These calculated values have been blurred a little, so none is exact

{"formula": "zinc-blende SiGe", "sg": "F-43m", "case": "F at an interstitial site immediately neighbouring one F atom in an interstitial position, an ordered alloy", "xc": "approximate HSE06", "remark": "F_i–F_i(0) can rearrange into a lower defect; F_i can rearrange into a lower defect", "neutral binding energy [eV]": 1.73}
{"formula": "baddeleyite (ZrO2)", "case": "nearest-neighbor pair of Sr replacing a Zr atom and Cl at an O site", "xc": "approximate HSE06", "binding energy (positive if they attract) (Cl_O(+1) + Sr_Zr(-2) → Cl_O–Sr_Zr(-1)) [eV]": 1.17}
{"formula": "silicon", "case": "1NN complex of Au at a site normally held by Si with Ga at a site normally held by Si", "xc": "approximate HSE06", "binding energy of the complex formed via Au_Si(0) + Ga_Si(-1) → Au_Si–Ga_Si(-1) [eV]": 0.59}
{"formula": "monoclinic HfO2", "case": "C on O's site next to interstitial F", "xc": "approximate HSE06", "remark": "C_O–F_i can rearrange into a lower defect; F_i can rearrange into a lower defect", "binding energy at E_F = the conduction band's bottom [eV]": -0.05}
{"formula": "rutile (TiO2)", "case": "F on O's site next to a vacancy of Ti", "xc": "approximate HSE06", "remark": "sensitive to the host's soft mode; F_O–v_Ti(+2) can rearrange into a lower defect; the host may rearrange around F_O–v_Ti(+2); a lower state of F_O–v_Ti(+2) may be missing; F_O–v_Ti can rearrange into a lower defect; the host may rearrange around v_Ti(0)", "pair binding energy at total charge +2 [eV]": 0.94}
{"formula": "β-Ga2O3", "case": "substitutional Fe on the Ga site and the Li_Ga substitutional defect on neighbouring sites", "xc": "approximate HSE06", "association energy for Fe_Ga(0) + Li_Ga(-2) → Fe_Ga–Li_Ga(-2) [eV]": 0.26}
{"formula": "In0.5Ga0.5As, with In and Ga in alternate (001) planes (the real alloy is mostly random)", "case": "C on As's site next to interstitial H", "xc": "approximate HSE06", "binding energy, neutral complex from neutral partners [eV]": 2.21}
{"formula": "h-BN", "case": "single Mg atom replacing B directly beside a single Be atom replacing B", "xc": "approximate HSE06", "remark": "Be_B–Mg_B(0) has rearranged away from the named sites", "binding energy of the pair in charge state 0 [eV]": 1.92}
{"formula": "β-Si3N4", "sg": "P63/m", "case": "substitutional P on the Si sublattice paired with a H atom at an interstitial site", "xc": "approximate HSE06", "complex binding energy, P_Si(-1) + H_i(-1) → P_Si–H_i(-2) [eV]": 0.9}
{"formula": "zinc-blende InP", "sg": "F-43m", "case": "Be atom occupying an In site paired with Si at an In site", "xc": "approximate HSE06", "binding energy (positive if they attract) (between neutral defects) [eV]": 1.66}
{"formula": "B3 AlAs", "case": "O-on-As substitution as a nearest neighbour of a vacancy left by a missing As atom", "xc": "approximate HSE06", "remark": "the host may rearrange around O_As–v_As(0); O_As–v_As can rearrange into a lower defect", "binding energy of the pair in charge state 0 [eV]": 1.14}
{"formula": "α-quartz SiO2", "case": "Cu at an interstitial site paired with B occupying one Si site at nearest-neighbour distance", "xc": "approximate HSE06", "binding energy of the pair in charge state +1 [eV]": 2.34}
{"formula": "α-Al2O3", "case": "C on Al's site next to Ge on Al's site", "xc": "approximate HSE06", "fixed-charge binding energy for C_Al(0) + Ge_Al(+1) → C_Al–Ge_Al(+1) [eV]": 0.83}
{"formula": "rock-salt MgO", "case": "vacancy of Mg next to interstitial H", "xc": "approximate HSE06", "binding energy (positive if they attract) (v_Mg(-2) + H_i(+1) → v_Mg–H_i(-1)) [eV]": 2.86}
{"formula": "zinc-blende GaAs", "sg": "F-43m", "case": "empty As lattice site with substitutional C on the As site as its nearest neighbour", "xc": "approximate HSE06", "remark": "v_As can rearrange into a lower defect", "binding energy (positive if they attract) (C_As(-1) + v_As(+1) → C_As–v_As(0)) [eV]": 0.77}
{"formula": "zircon-type ZrSiO4", "case": "P on Si's site next to Y on Zr's site", "xc": "approximate HSE06", "binding energy of the pair in charge state 0 [eV]": 0.3}
{"formula": "crystalline InGaZnO4, with Ga and Zn ordered in rows", "case": "1NN complex of N occupying one O site with the Al_Ga substitutional defect", "xc": "approximate HSE06", "remark": "the host may rearrange around N_O(+2)", "reaction energy gain for Al_Ga(0) + N_O(+2) → Al_Ga–N_O(+2) [eV]": 1.11}
{"formula": "zinc-blende ZnTe", "case": "complex of Al on the Zn site and a Te vacancy", "xc": "approximate HSE06", "remark": "the host may rearrange around Al_Zn–v_Te(0); Al_Zn–v_Te can rearrange into a lower defect; v_Te can rearrange into a lower defect", "binding energy for all-neutral constituents [eV]": 0.49}
{"formula": "rhombohedral LaAlO3", "sg": "R-3c", "case": "Si on the Al sublattice directly beside an interstitial H atom", "xc": "approximate HSE06", "remark": "Si_Al–H_i(+2) is lower with its parts further apart", "charge-conserving binding energy for Si_Al(+1) + H_i(+1) → Si_Al–H_i(+2) [eV]": -0.85}
{"formula": "wurtzite ZnO", "sg": "P63mc", "case": "Al on Zn's site next to a vacancy of Zn", "xc": "approximate HSE06", "neutral complex dissociation energy [eV]": 2.6}
{"formula": "alpha-SnO", "sg": "P4/nmm", "case": "F substituting for O paired with a H interstitial", "xc": "approximate HSE06", "energy released by the reaction F_O(+1) + H_i(+1) + 2 e⁻ → F_O–H_i(0) [eV]": 0.42}
{"formula": "quartz-type GeO2", "case": "O monovacancy as a nearest neighbour of one N atom in place of a host O atom", "xc": "approximate HSE06", "remark": "N_O–v_O(-1) has rearranged away from the named sites", "pair binding energy (N_O(-1) + v_O(0) → N_O–v_O(-1)) [eV]": 0.69}
{"formula": "HfZrO4", "sg": "Pc", "case": "V_O vacancy beside an Y_Hf substitution, an ordered alloy", "xc": "approximate HSE06", "binding energy of the pair in charge state +1 [eV]": 0.59}
{"formula": "4H-SiC", "case": "As_Si-Ge_Si pair", "xc": "approximate HSE06", "charge-neutral pair binding energy [eV]": 0.21}
{"formula": "2H-AlN", "case": "S substituting for N paired with substitutional Ti on the Al site at nearest-neighbour distance", "xc": "approximate HSE06", "fixed-charge binding energy for S_N(+1) + Ti_Al(-1) → S_N–Ti_Al(0) [eV]": 1.51}
{"formula": "2H-WS2", "case": "Cl on S's site next to a vacancy of S", "xc": "approximate HSE06", "pair binding energy at total charge +1 [eV]": -0.04}
{"formula": "zinc-blende GaP", "case": "Te_P-H_i complex", "xc": "approximate HSE06", "binding energy in the neutral charge state [eV]": 2.2}
{"formula": "sinoite (Si2N2O)", "case": "complex of fluorine at an oxygen site and a vacancy on the nitrogen site", "xc": "approximate HSE06", "remark": "F_O–v_N can rearrange into a lower defect; v_N can rearrange into a lower defect", "complex binding energy, F_O(-1) + v_N(-1) → F_O–v_N(-2) [eV]": -0.04}
{"formula": "wurtzite GaN", "case": "nearest-neighbour pair of Cd on the Ga sublattice and the F_i defect", "xc": "approximate HSE06", "remark": "Cd_Ga–F_i(+1) can rearrange into a lower defect; Cd_Ga–F_i can rearrange into a lower defect; F_i can rearrange into a lower defect", "energy released by the reaction Cd_Ga(0) + F_i(+1) → Cd_Ga–F_i(+1) [eV]": 0.33}
{"formula": "zinc-blende ZnSe", "sg": "F-43m", "case": "complex of a Li_Zn substitution and Li at a Zn site", "xc": "approximate HSE06", "complex binding energy, Li_Zn(-1) + Li_Zn(-1) + 2 h⁺ → Li_Zn–Li_Zn(0) [eV]": 0.65}